{"compound": "BaSiF6", "space_group": "No. 148", "method": "ML-r2SCAN with spin–orbit coupling", "linear-in-k valence-band spin-splitting parameter [eV Å]": 0.000}
{"compound": "RbGaO2", "space_group": "No. 61", "method": "ML-r2SCAN with spin–orbit coupling", "linear-in-k valence-band spin-splitting parameter [eV Å]": 0.000}
{"compound": "Zn16TeSe8S7", "space_group": "No. 1", "method": "ML-r2SCAN with spin–orbit coupling", "linear-in-k valence-band spin-splitting parameter [eV Å]": 0.082}
{"compound": "Rb2Al2In2O7", "space_group": "No. 162", "method": "ML-r2SCAN with spin–orbit coupling", "linear-in-k valence-band spin-splitting parameter [eV Å]": 0.000}
{"compound": "TlTa3O6(SO3)2", "space_group": "No. 164", "method": "ML-r2SCAN with spin–orbit coupling", "linear-in-k valence-band spin-splitting parameter [eV Å]": 0.000}
{"compound": "BaZn2Sb2", "space_group": "Pnma", "method": "ML-r2SCAN with spin–orbit coupling", "linear-in-k valence-band spin-splitting parameter [eV Å]": 0.000}
{"compound": "Rb4HCl3", "space_group": "No. 11", "method": "ML-r2SCAN with spin–orbit coupling", "linear-in-k valence-band spin-splitting parameter [eV Å]": 0.000}
{"compound": "AlSb3Te6", "space_group": "P21/m", "method": "ML-r2SCAN with spin–orbit coupling", "linear-in-k valence-band spin-splitting parameter [eV Å]": 0.000}